Learned estimates of DFT results for known or invented materials (not calculations).

formula  space group  system  theory  remark  result
Fe10VNb9O40 (iron vanadium niobium oxide)  C2, no. 5  -  ML-DFT (r2SCAN)  -  r2SCAN electronic dielectric constant 6.14
amorphous As31Sb13Te56  -  -  an ML model of a learned potential  -  density 5.63 g cm⁻³
ordered Cd0.5Zn0.5As2  P4_1, no. 76  at 300 K  ML-r²SCAN+rVV10  -  κ_L (isotopically pure) 5.2 W/m·K
Bi2Se3(0001)/BaSnO3(110) interface  -  -  ML-r²SCAN+rVV10 with HSE06 band edges  -  valence band offset (film relative to the substrate) 1.72 eV
K2Rb4In4Ga2Te9  C2/c, no. 15  -  ML-r²SCAN+rVV10  -  mean κ_lat at 300 K with no phonon–isotope scattering (r2SCAN phonon BTE) 0.306 W/m·K
La2Y2CuHgO8  Pma2, no. 28  interchange of one La atom and one Cu atom, charge: 0  ML-DFT (r2SCAN)  -  E_f (close antisite pair) 1.70 eV
MgPt(PO4)2  Pnnm, no. 58  lanthanum atom occupying a magnesium lattice site (La_Mg)  ML-r²SCAN with HSE06 band edges  further charges may be stable  charge-state transition level (0/+1) referenced to the VBM 2.50 eV
Bi2O3  Pnma  (100) surface  ML-r²SCAN+D4  -  valence band maximum below the vacuum level 5.36 eV
Al0.72Sc0.21In0.07O1.5 glass  -  -  ML-DFT (r2SCAN)  a learned potential made the glass  static relative permittivity 11.1
SrCu2Sn intermetallic  P6_3/mmc, no. 194  -  ML-r²SCAN, quasi-harmonic to first order  -  mean linear thermal expansion coefficient at 300 K from r2SCAN 17.0 ppm/°C
monolayer MoSe2 on Ti2CCl2  -  -  ML-r²SCAN+rVV10 with HSE06 band edges  this method failed a lab check  Schottky barrier height for electrons 0.92 eV
MnSn6F16 (manganese tin fluoride)  C2/c, no. 15  -  ML-r²SCAN and r²SCAN+rVV10  -  ε_s 17.5
Sr10Ca5Sn5Po12Te8  R3m, no. 160  -  ML-r²SCAN+rVV10  -  effective mass of electrons 0.271 m₀
Na2BeF4 (sodium beryllium fluoride)  P2_1/c, no. 14  -  ML-DFT (r2SCAN)  -  r2SCAN electronic dielectric constant 1.86
La4Sb3P  Cmmm  -  ML-r²SCAN+rVV10  -  enthalpy of formation -1.56 eV atom⁻¹
Al5Pb2Te2 (aluminum lead telluride)  P4/m, no. 83  -  ML-DFT (r2SCAN)  -  ħω_p 4.05 eV
AcCuIn intermetallic  C2/m, no. 12  (001)-oriented surface  an ML model of the study of adsorption in HSE06 (starting from r²SCAN's structures)  -  H adsorption energy (HSE06) -0.40 eV
RbCuGaF6 (rubidium copper gallium fluoride)  C2/c, no. 15  -  ML-r²SCAN and HSE06  -  ε_∞ 2.01
CoAl on InAs(001)  -  -  ML-r²SCAN with HSE06 band edges  this method failed a lab check  Schottky barrier height for electrons -0.40 eV
β-ScGaO3/β-(AlxGa1−x)2O3 (x = 0.625) heterojunction, strained to β-Ga2O3 (001)  -  -  an ML model of a dielectric-dependent hybrid+SOC  this method failed a lab check  valence band offset (first layer relative to the second layer) 0.22 eV
K3P(10-10)/WO3(001)  -  -  ML-r²SCAN+rVV10  this method failed a lab check  ideal work of separation (W_sep) 1.09 J/m²
CoAuPb  Cmcm  (130) surface  an ML model of the study of adsorption in HSE06 (starting from r²SCAN's structures)  -  C adsorption energy (HSE06) 3.50 eV
RaNdSmPtO5(001) slab  P-1, no. 2  from the bulk band edges  ML-hybrid DFT (HSE06)  4f levels left out  valence band maximum below the vacuum level 3.29 eV
1L ZrS2 supported on TiS2  -  -  ML-r²SCAN+rVV10 with HSE06 band edges  this method failed a lab check  Schottky barrier height for electrons 0.86 eV